Within ML-r2SCAN, CuNd2S4 in Fd-3m, No. 227 is found to have an elastic shear modulus of 19.1 GPa.
Ir3Tl/a-ZrO2 was studied in ML-r2SCAN (remark: a learned potential made the glass; this method failed a lab check), where its effective workfunction Φ_eff equals 4.37 eV.
RhW3(PO4)6 in P1 was studied in ML-r²SCAN+U, where its elastic shear modulus equals 40.6 GPa.
Fm-3m Xe(110) on P63/mmc BN(0001) was studied in ML-r²SCAN+rVV10 (remark: this method failed a lab check), where its interface separation energy equals 0.17 J/m2.
4H-SiC(0001) contacted by NbIr3 was studied in ML-r2SCAN, where its interfacial energy equals 1.28 J/m2.
Within ML-PBEsol, Y2TiGe3B4 in P-3m1, No. 164 is found to have an elastic shear modulus of 95 GPa.
amorphous Al66Si28Mg6 oxide was studied in ML-r2SCAN (remark: a learned potential made the glass), where its formation energy equals -3.05 eV/atom.
Within an ML model of the study of adsorption in HSE06 (starting from r²SCAN's structures), a (111)-oriented ScAl2 surface in C2/m, No. 12 is found to have an OH adsorption energy (HSE06) of -1.62 eV.
Within ML-r2SCAN, Zr2Ru2Au in P4/mbm, No. 127 is found to have an estimated bandgap energy of 0.00 eV.
Within ML-r2SCAN, amorphous Si97S3 oxide (remark: a learned potential made the glass) is found to have a formation energy of -2.90 eV/atom.
Within ML-r2SCAN, NdBiO3 in R3c (remark: without LO-TO splitting) is found to have a highest phonon wavenumber at q = 0 (without LO–TO splitting) of 591 cm^-1.
Li2ScZrN3 in P2/m was studied in ML-HSE06, where its estimated bandgap energy equals 2.08 eV.